Machine-learning estimates, not calculations

Compound & Space group & Case & Theory & Result \\
\hline
wurtzite gallium nitride & P6$_{3}$mc & copper–barium defect pair (CuGa–BaGa) & surrogate HSE06 & binding energy for (Ba$_{Ga}$-Cu$_{Ga}$) (q = +1) formed from Ba$_{Ga}$ (q = +1) + Cu$_{Ga}$ (q = 0) (> 0 is attractive) 0.99 eV \\
wurtzite aluminum nitride & - & strontium–carbon defect pair (SrAl–CN) & estimated HSE06 & binding energy for neutral defects (> 0 is attractive) 1.25 eV \\
antiferrodistortive strontium titanate & - & nitrogen–lithium defect pair (N$_{i}$–Li$_{i}$) & estimated HSE06 & binding energy for (Li$_{i}$-N$_{i}$) (q = 0) formed from Li$_{i}$ (q = +1) + N$_{i}$ (q = -1) (> 0 is attractive) 0.18 eV \\
baddeleyite (zirconia) & - & rhenium–copper defect pair (ReZr–CuZr) & ML-estimated HSE06 & binding energy for neutral defects (> 0 is attractive) 4.94 eV \\
anatase titanium dioxide & I4$_{1}$/amd & nitrogen–beryllium defect pair (NO–BeTi) & ML-HSE06 & binding energy for neutral defects (> 0 is attractive) 3.39 eV \\
zincite (zinc oxide) & - & hafnium–hafnium defect pair (HfZn–HfZn) & estimated HSE06 & binding energy for (Hf$_{Zn}$-Hf$_{Zn}$) (q = +4) formed from Hf$_{Zn}$ (q = +2) + Hf$_{Zn}$ (q = +2) (> 0 is attractive) -1.64 eV \\
hexagonal lanthanum oxide & - & chromium–aluminum defect pair (Cr$_{i}$–Al$_{La}$) & ML-estimated HSE06 & binding energy for (Al$_{La}$-Cr$_{i}$) (q = -1) formed from Al$_{La}$ (q = 0) + Cr$_{i}$ (q = -1) (> 0 is attractive) 0.84 eV \\
α-quartz SiO2 & P3221 & Sr on Si's site next to interstitial Fe & surrogate HSE06 & binding energy for (Sr$_{Si}$-Fe$_{i}$) (q = -2) formed from Sr$_{Si}$ (q = -2) + Fe$_{i}$ (q = 0) (> 0 is attractive) 0.7 eV \\
alpha-tin monoxide & - & fluorine–sodium defect pair (F$_{i}$–Na$_{Sn}$) & ML-predicted HSE06 & binding energy for neutral defects (> 0 is attractive) 0.96 eV \\
4H-silicon carbide & - & potassium–copper defect pair (K$_{i}$–Cu$_{i}$) & ML-HSE06 & binding energy for Fermi level in the middle of the gap (> 0 is attractive) -0.15 eV \\
diamond-cubic germanium & - & fluorine–tin defect pair (F$_{i}$–Sn$_{Ge}$) & ML-estimated HSE06 & binding energy for (Sn$_{Ge}$-F$_{i}$) (q = +1) formed from Sn$_{Ge}$ (q = 0) + F$_{i}$ (q = +1) (> 0 is attractive) -0.02 eV \\
argutite (germanium dioxide) & - & vacancy–potassium defect pair (VO–KGe) & ML-estimated HSE06 & binding energy for (K$_{Ge}$-V$_{O}$) (q = 0) formed from K$_{Ge}$ (q = -2) + V$_{O}$ (q = +2) (> 0 is attractive) 3.32 eV \\
α-alumina & R-3c & lithium–fluorine defect pair (LiAl–FO) & ML-predicted HSE06 & binding energy for neutral defects (> 0 is attractive) 8.03 eV \\
cubic scandium oxide & Ia-3 & iron–carbon defect pair (FeSc–CO) & estimated HSE06 & binding energy for (C$_{O}$-Fe$_{Sc}$) (q = 0) formed from C$_{O}$ (q = 0) + Fe$_{Sc}$ (q = 0) (> 0 is attractive) 1.87 eV \\
h-boron nitride & P6$_{3}$/mmc & phosphorus–nitrogen defect pair (PB–NB) & ML-predicted HSE06 & binding energy for (N$_{B}$-P$_{B}$) (q = 0) formed from N$_{B}$ (q = 0) + P$_{B}$ (q = 0) (> 0 is attractive) 1.28 eV \\
CuAu-I ordered InGaAs2 & P-4m2 & N on As's site next to Zn on In's site, an ordered alloy & surrogate HSE06 & binding energy for (N$_{As}$-Zn$_{In}$) (q = -1) formed from N$_{As}$ (q = 0) + Zn$_{In}$ (q = -1) (> 0 is attractive) -0.07 eV \\
monoclinic gallium oxide & - & copper–chlorine defect pair (Cu$_{i}$–Cl$_{i}$) & ML-predicted HSE06 & binding energy for (Cl$_{i}$-Cu$_{i}$) (q = +2) formed from Cl$_{i}$ (q = +1) + Cu$_{i}$ (q = +1) (> 0 is attractive) 0.02 eV \\
ceria (CeO$_{2}$) & Fm-3m & chlorine–arsenic defect pair (Cl$_{i}$–As$_{O}$) & ML-estimated HSE06 & binding energy for (As$_{O}$-Cl$_{i}$) (q = +4) formed from As$_{O}$ (q = +3) + Cl$_{i}$ (q = +1) (> 0 is attractive) 0.49 eV \\
diamond cubic silicon & Fd-3m & gold–aluminum defect pair (AuSi–AlSi) & ML-HSE06 & binding energy for (Al$_{Si}$-Au$_{Si}$) (q = -1) formed from Al$_{Si}$ (q = -1) + Au$_{Si}$ (q = 0) (> 0 is attractive) 0.71 eV \\
HZO & Pc & zinc–silicon defect pair (ZnZr–SiHf), ordered alloy structure & estimated HSE06 & binding energy for (Si$_{Hf}$-Zn$_{Zr}$) (q = +2) formed from Si$_{Hf}$ (q = +1) + Zn$_{Zr}$ (q = +1) (> 0 is attractive) 0.78 eV \\
tetragonal rutile tin dioxide & - & scandium–antimony defect pair (ScSn–SbSn) & ML-HSE06 & binding energy for Fermi level at the conduction band minimum (> 0 is attractive) 0.56 eV \\
beta-silicon nitride & - & vacancy–calcium defect pair (VSi–CaSi) & ML-estimated HSE06 & binding energy for (Ca$_{Si}$-V$_{Si}$) (q = +1) formed from Ca$_{Si}$ (q = +1) + V$_{Si}$ (q = 0) (> 0 is attractive) 3.4 eV \\
zincblende gallium antimonide & - & manganese–vacancy defect pair (Mn$_{i}$–V$_{Sb}$) & ML-estimated HSE06 & binding energy for Fermi level at the conduction band minimum (> 0 is attractive) 1.44 eV \\
monoclinic hafnium oxide & - & nitrogen–lithium defect pair (N$_{i}$–Li$_{Hf}$) & ML-estimated HSE06 & binding energy for Fermi level at the conduction band minimum (> 0 is attractive) -1.32 eV \\